Ni1 Sb3 in R-3m / ML-r²SCAN / shear modulus: 29.5 GPa
Ba2 In1 Sb1 in P2₁/m / ML-r²SCAN / shear modulus: 15.6 GPa
Br36 K3 Rb9 Sb8 in P321 / ML-r²SCAN+rVV10 / shear modulus: 6.1 GPa
Bi4 Mg1 Ni2 in Cmcm / ML-r²SCAN / shear modulus: 16.5 GPa
Na3 Si1 Te3 in P2₁/c / ML-r²SCAN+rVV10 / shear modulus: 10.1 GPa
Np6Al3SeO19 in I41/amd / ML-r²SCAN / shear modulus: 73 GPa
Rh3 Sn4 Sr2 in Fmmm / ML-r²SCAN / shear modulus: 33.1 GPa
BaNiPtIr in R3m / ML-r²SCAN / shear modulus: 37.8 GPa
Mg3 Nb2 S13 Sb6 in Amm2 / ML-r²SCAN / shear modulus: 18.4 GPa
Fe1 Ir1 Sb5 Te1 in P4/mmm / ML-r²SCAN / shear modulus: 59 GPa
Al3 Mn2 in Cmmm / ML-r²SCAN / shear modulus: 75 GPa
Y2In5Co4P2C5 in Pm / ML-r²SCAN / shear modulus: 48.7 GPa
Ca4Ag3In in R-3m / ML-r²SCAN / shear modulus: 19.2 GPa
Cu4 Fe2 O27 P9 in Pmm2 / ML-r²SCAN+rVV10 / shear modulus: 34.5 GPa
Ru1 Si1 Ta1 in P-62m / ML-r²SCAN / shear modulus: 116 GPa
GdGaTiO5 in Pbam / ML-r²SCAN+U / shear modulus: 83 GPa
Sc3MgZr4Ir16 in P3m1 / ML-r²SCAN / shear modulus: 105 GPa
Li2PdH3 in Cmmm / ML-r²SCAN / shear modulus: 39.1 GPa
Cu2 In1 Mg1 Sb1 Sc1 in P3m1 / ML-r²SCAN / shear modulus: 46.2 GPa
C3 Ce1 Nb2 in P-3m1 / ML-r²SCAN / shear modulus: 149 GPa
F1 I2 O2 Pb2 Y1 in P4/nmm / ML-r²SCAN+rVV10 / shear modulus: 21.8 GPa
TlMnZrS3 in Cmcm / ML-r²SCAN+rVV10 / shear modulus: 23.4 GPa
Al1 As4 Ca3 Na3 in P6₃mc / ML-r²SCAN / shear modulus: 23.5 GPa
B2 Ga1 W2 in Pmmn / ML-r²SCAN / shear modulus: 168 GPa